crystal  symmetry  theory  ΔEf [eV atom⁻¹]
Hf1 S1 Se1  No. 164  ML-rev-vdW-DF2  -1.47
Co15B16P  Cm  ML-DFT-r2SCAN  -0.20
BaSi(PO4)2  P21/m  ML-DFT-r2SCAN  -2.82
B7 C5 Li6  No. 10  ML-DFT-r2SCAN  -0.30
Pt1 Rh2 Ti3  No. 166  ML-DFT-r2SCAN  -0.81
Hg2 Mn1 Nb2 O7  No. 113  ML-r2SCAN+U  -2.17
Ag2 Nb1 O10 Os1 Sb2  No. 1  ML-DFT-r2SCAN  -1.43
Co1 F6 K2 Zn1  No. 225  ML-r2SCAN+U  -2.78